Formula, Space group, Case, Method, Remark, Result
FeRh(110)/MgB7(011) interface, -, -, ML-r2SCAN+rVV10, this method failed a lab check, work of separation 3.67 J m-2
P-4m2 InGaP2(100) [zincblende (110)] on Cmcm HfGe2(010), -, -, ML-r2SCAN+rVV10, this method failed a lab check, work of separation 1.93 J m-2
interface between crystalline Ti3ZrN4 and HfSiO4, -, -, ML-r²SCAN, a learned potential made the glass; this method failed a lab check, eWF 3.84 eV
Be7WN6, P-3, -, ML-r²SCAN, -, hole effective mass 1.38 m_0
TcCu6Cr7Ti8Ta2O40, "P1, no. 1", -, ML-r²SCAN, -, bulk modulus K 191 GPa
Al2NaSiSO7F3, "C2/c, no. 15", interstitial F (F_i), ML-DD-RSH-CAM, further charges may be stable, (0/-1) CTL above the VBM 4.69 eV
AlxGa1−xAs (x = 0.125)/AlxGa1−xAs (x = 0.1875) heterojunction (substrate: InP(001)), -, -, ML-HSE06 + SOC, this method failed a lab check, conduction band offset of Al0.1875Ga0.8125As with respect to Al0.125Ga0.875As 0.06 eV
Pt4Ru5Fe, "P4/mmm, no. 123", -, ML-r²SCAN, -, modulus of elasticity in shear 144 GPa
Al2Ce8Si (40-3) surface, "C2/m, no. 12", -, ML-r²SCAN, -, surface energy γ 1.00 J m-2
P21/m HfSe3(001) on Fddd Sc2Se3(001), -, -, ML-r2SCAN+rVV10 with HSE06 band edges, -, valence band offset of HfSe3 with respect to Sc2Se3 -0.63 eV
Y3FeB4, "Pm, no. 6", -, ML-r²SCAN, -, plasma frequency ωp 1.85 eV
Pb2Na2Te3, "R-3m, no. 166", -, ML-r2SCAN+rVV10, -, estimated energy gap 1.44 eV
HfCa2O4, "Pbam, no. 55", -, ML-r²SCAN, without LO-TO splitting, highest-frequency Γ mode without LO–TO splitting 658 1/cm
Zn2AgRhSr4, "P-6m2, no. 187", -, ML-r2SCAN+rVV10, -, estimated energy gap 0.00 eV
Be2SnSiAs4, I-4, V on Sn's site, ML-r2SCAN with HSE06 band edges, further charges may be stable, (0/-1) CTL above the VBM 0.39 eV
Cd2GeSiAs4, "I-4, no. 82", substitutional S impurity at the Ge site (SGe), ML-r2SCAN+rVV10 with HSE06 band edges, further charges may be stable, (+1/0) CTL above the VBM 0.61 eV